Properties predicted by machine learning for known or invented materials (not first-principles results).

Q: What does ML-r2SCAN+rVV10 on a learned potential's paths give for Y hopping between interstitial positions in yttrium(III) telluride (Y2Te3) (space group Fddd, No. 70) (ion charge: 3, path: the easiest)?
A: The diffusion barrier is 2.0 eV.

Q: What does ML-HSE06 on a learned potential's paths give for vacancy-mediated Ru self-diffusion in Ca4InSbRu2O12 (space group P2_1/c, No. 14) (ion charge: 2, path: the easiest)?
A: The diffusion barrier is 2.9 eV.

Q: What does ML-HSE06 on a learned potential's paths give for Ag migration by the vacancy mechanism in K2Ag2GeTe4 (space group Fddd) (charge: 1, path: the easiest)?
A: The diffusion barrier is 0.6 eV.

Task: estimate the ML-r2SCAN on a learned potential's paths result for vacancy-mediated Al self-diffusion in FeAlW2O8 (space group P-1, No. 2) (ion charge: 3, path: the easiest).
Answer: diffusion barrier 2.1 eV

Task: estimate the ML-r2SCAN+rVV10 on a learned potential's paths result for vacancy-mediated Sb self-diffusion in Sb2Se2S (space group R-3m, No. 166) (ion charge: 3, path: the easiest).
Answer: diffusion barrier 0.9 eV

Q: What does ML-r2SCAN+U on a learned potential's paths give for vacancy-mediated Zn self-diffusion in Zn3Ti9O20 (space group P1, No. 1) (ion charge: 2, path: the easiest)?
A: The diffusion barrier is 1.0 eV.

Task: estimate the ML-r2SCAN+U on a learned potential's paths result for Na migration by the vacancy mechanism in Na14Fe2O9 (space group Cm) (charge: 1, path: the easiest).
Answer: diffusion barrier 0.4 eV

Task: estimate the ML-r2SCAN on a learned potential's paths result for Ir migration by the vacancy mechanism in NiIrPt (space group P4/nmm) (path: the easiest).
Answer: diffusion barrier 2.1 eV

Q: What does ML-HSE06 on a learned potential's paths give for vacancy-mediated Cl self-diffusion in RbAl5Cl11 (space group C2/m, No. 12) (ion charge: -1, path: the easiest)?
A: The diffusion barrier is 0.5 eV.

Task: estimate the ML-HSE06 on a learned potential's paths result for vacancy-mediated O self-diffusion in Ba2HfZnO5 (space group Ama2, No. 40) (ion charge: -2, path: the easiest).
Answer: diffusion barrier 0.6 eV

Q: What does ML-r2SCAN on a learned potential's paths give for Mg migration by the interstitial mechanism in MgSiN2 (space group Pna21) (charge: 2, path: the easiest)?
A: The diffusion barrier is 0.5 eV.

Q: What does ML-r2SCAN+rVV10 on a learned potential's paths give for vacancy-mediated Ca self-diffusion in calcium sulfide (CaS) (space group Fm-3m, No. 225) (ion charge: 2, path: the easiest)?
A: The diffusion barrier is 1.9 eV.

Task: estimate the ML-r2SCAN on a learned potential's paths result for vacancy-mediated Sr self-diffusion in SrSi2O2N2 (space group Pbcn, No. 60) (ion charge: 2, path: the easiest).
Answer: diffusion barrier 1.2 eV

Q: What does ML-r2SCAN+U on a learned potential's paths give for vacancy-mediated O self-diffusion in SrNb4CoO12 (space group C2/c, No. 15) (ion charge: -2, path: the easiest)?
A: The diffusion barrier is 0.8 eV.

Q: What does ML-r2SCAN on a learned potential's paths give for Si migration by the interstitial mechanism in Ca2SiO4 (space group P-42m) (charge: 2, path: the easiest)?
A: The diffusion barrier is 1.1 eV.

Task: estimate the ML-r2SCAN on a learned potential's paths result for Ca hopping between interstitial positions in Ca2Pd2Al (space group C2/c, No. 15) (path: the easiest).
Answer: diffusion barrier 0.2 eV